Surrogate-model predictions

1. Cu(111) [Fm-3m]/Ti3B4(001) [Immm] interface: surrogate r2SCAN+rVV10 work of separation 3.1 J/m²
2. Pm-3n Mo3Ga(100) on I41md TaAs(001): surrogate r2SCAN+rVV10 work of separation 5.6 J/m²
3. Pm-3m SrHg(110) on I-42d ZnGeAs2(110): surrogate r2SCAN+rVV10 (remark: this method failed a lab check: work of separation) work of separation 1.6 J/m²
4. TaB2(0001) [P6/mmm]/K(100) [Im-3m] interface: surrogate r2SCAN+rVV10 work of separation 1.5 J/m²
5. Fe(110) [Im-3m]/Ba3SnO(100) [Pm-3m] interface: surrogate r2SCAN+rVV10 work of separation 1.9 J/m²
6. TiAl(101) on V2C(110) (ζ-Fe2N structure): surrogate r2SCAN+rVV10 (remark: this method has passed no lab check, and failed one on pairs that react) work of separation 4 J/m²
7. InTaO4(−111) covered by Pb(001): surrogate r2SCAN+rVV10 (remark: this method failed a lab check: a work of adhesion's change between two substrates) work of separation 0.5 J/m²
8. BaWO4(101) [I4_1/a]/HfO2(010) [Pbca] interface: surrogate r2SCAN+rVV10 work of separation 1 J/m²
9. Fm-3m NiSi2(110) on P63/mmc CuS(0001): surrogate r2SCAN+rVV10 work of separation 1.5 J/m²
10. W(110) on TeO2(101) (paratellurite structure): surrogate r2SCAN+rVV10 (remark: this method failed a lab check: a work of adhesion's change between two substrates) work of separation 2.9 J/m²
11. ZrTe(11-20) [P-6m2]/AgAlTe2(103) [I-42d] interface: surrogate r2SCAN+rVV10 (remark: this method failed a lab check: work of separation) work of separation 1.1 J/m²
12. R-3 CaSnO3(0001) on R-3m Cs2O(0001): surrogate r2SCAN+rVV10 work of separation 0.4 J/m²
13. LaPO4(010) covered by Re(0001): surrogate r2SCAN+rVV10 (remark: this method failed a lab check: a work of adhesion's change between two substrates) work of separation 0.6 J/m²
14. Ba2NF(0001) [R-3m]/CdS(0001)A [P6_3mc] interface: surrogate r2SCAN+rVV10 work of separation 0.9 J/m²
15. Pt2Si(112) [I4/mmm]/BeO(10-10) [P6_3mc] interface: surrogate r2SCAN+rVV10 (remark: this method failed a lab check: work of separation) work of separation 0.7 J/m²
16. MoN-terminated MoN(11−20) covered by Tl(0001): surrogate r2SCAN+rVV10 (remark: this method has passed no lab check, and failed one on pairs that react) work of separation 1.5 J/m²
17. MgPd(111) [Pm-3m]/CuAl2(101) [I4/mcm] interface: surrogate r2SCAN+rVV10 work of separation 3 J/m²
18. TaMoN(001) [P4/nmm]/BiFeO3(11-20) [R3c] interface: surrogate r2SCAN+rVV10 (remark: this method failed a lab check: work of separation) work of separation 2 J/m²
19. TaB2(0001) [P6/mmm]/LiPd(10-11) [P-6m2] interface: surrogate r2SCAN+rVV10 work of separation 3.5 J/m²
20. BiInO3(100) [Pna2_1]/CaSnO3(010) [Pnma] interface: surrogate r2SCAN+rVV10 work of separation 1.5 J/m²
21. Si(100) [Fd-3m]/As2O5(100) [P2_12_12_1] interface: surrogate r2SCAN+rVV10 work of separation 2.9 J/m²
22. Pd4Se(100) [P-42_1c]/MoN(10-11) [P6_3mc] interface: surrogate r2SCAN+rVV10 work of separation 3.2 J/m²
23. Fe2B(001) [I4/mcm]/CrSb(0001) [P6_3/mmc] interface: surrogate r2SCAN+rVV10 work of separation 3.6 J/m²
24. TaSi2(0001) covered by Zr(0001): surrogate r2SCAN+rVV10 (remark: this method has passed no lab check, and failed one on pairs that react) work of separation 4.4 J/m²
25. CaPtO3(110) [Cmcm]/InNbO4(110) [P2/c] interface: surrogate r2SCAN+rVV10 work of separation 2.8 J/m²
26. ScSi(010) [Cmcm]/NdPt2(110) [Fd-3m] interface: surrogate r2SCAN+rVV10 work of separation 3.2 J/m²
27. TiN(100) [Fm-3m]/HgCdTe2(100) [P-4m2] [zincblende (110)] interface: surrogate r2SCAN+rVV10 (remark: this method failed a lab check: work of separation) work of separation 0.6 J/m²
28. SiTe2(0001) [P-3m1]/Nb(100) [Im-3m] interface: surrogate r2SCAN+rVV10 work of separation 3.3 J/m²
29. Cu2SnTe3(010) [Imm2]/SmRh(111) [Pm-3m] interface: surrogate r2SCAN+rVV10 work of separation 2.1 J/m²
30. YB12(111) [Fm-3m]/Cu3Au(111) [Pm-3m] interface: surrogate r2SCAN+rVV10 work of separation 3.8 J/m²
31. Zr2Ni(101) [I4/mcm]/Ti(10-10) [P6_3/mmc] interface: surrogate r2SCAN+rVV10 work of separation 3.8 J/m²
32. CaTe(100) [Fm-3m]/SrBi2O4(100) [C2/m] interface: surrogate r2SCAN+rVV10 work of separation 0.3 J/m²